Predictions of a model fitted to DFT

1. MgAs$_4$ (P4$_1$2$_1$2, #92), $\mathrm{Na_{i}}$ defect, in the growth limit that most favours this defect: ML-r2SCAN with HSE06 band edges (remark: further charges may be stable) midgap formation energy 1.1 eV
2. TiCoSb (F$\bar{4}$3m, #216), $\mathrm{Ge_{Sb}}$ defect, in the growth limit that most favours this defect: ML-r2SCAN with HSE06 band edges (remark: further charges may be stable) midgap formation energy 0.0 eV
3. MgZnSi$_2$As$_4$ (I$\bar{4}$, #82), $\mathrm{Ag_{Zn}}$ defect: an ML model of the study of a defect (r2SCAN, against HSE06's band edges, with one trapped carrier's self-interaction removed) (remark: further charges may be stable) defect formation energy at mid-gap under the most favorable growth conditions 0.3 eV
4. Sb2AsS2 (C2/m), Cl on S's site, in the growth that favours it most: ML-r2SCAN+rVV10 with HSE06 band edges (remark: further charges may be stable) midgap formation energy 0.3 eV
5. Pb$_2$TaO$_2$(SeO$_3$)$_2$Cl (P2$_1$, #4), $\mathrm{Cl_{O}}$ defect, in the growth limit that most favours this defect: ML-r2SCAN with HSE06 band edges (remark: further charges may be stable) midgap formation energy 1.2 eV
6. Ca$_2$AuSb (Fm$\bar{3}$m, #225), $\mathrm{Ag_{Sb}}$ defect, in the growth limit that most favours this defect: ML-r2SCAN+rVV10 with HSE06 band edges (remark: further charges may be stable) midgap formation energy 1.0 eV
7. Ba$_2$CaO$_3$ (P$\bar{3}$m1, #164), $\mathrm{Sr_{i}}$ defect: an ML model of the study of a defect (r2SCAN, against HSE06's band edges) (remark: further charges may be stable) defect formation energy at mid-gap under the most favorable growth conditions 1.0 eV
8. Ba2AlGeP (C2), Al vacancy, in the growth that favours it most: ML-r2SCAN+rVV10 with HSE06 band edges (remark: further charges may be stable) midgap formation energy 1.4 eV
9. BAlSb$_2$ (R3m, #160), $\mathrm{Al_{i}}$ defect, in the growth limit that most favours this defect: ML-r2SCAN with HSE06 band edges (remark: further charges may be stable) midgap formation energy 3.5 eV
10. hexagonal perovskite Ba$_5$Ta$_4$O$_{15}$, $\mathrm{F_{O}}$ defect, in the growth limit that most favours this defect: ML-r2SCAN with HSE06 band edges (remark: further charges may be stable) midgap formation energy -1.3 eV
11. Sr$_2$BiV$_3$S$_{11}$ (P$\bar{1}$, #2), $\mathrm{Dy_{Bi}}$ defect, in the growth limit that most favours this defect: ML-r2SCAN with HSE06 band edges (remark: further charges may be stable) midgap formation energy 0.2 eV
12. MgCd$_2$Sb$_2$ (I4$_1$/acd, #142), $\mathrm{H_{i}}$ defect: an ML model of the study of a defect (r2SCAN+rVV10, against HSE06's band edges) (remark: further charges may be stable) defect formation energy at mid-gap under the most favorable growth conditions 1.5 eV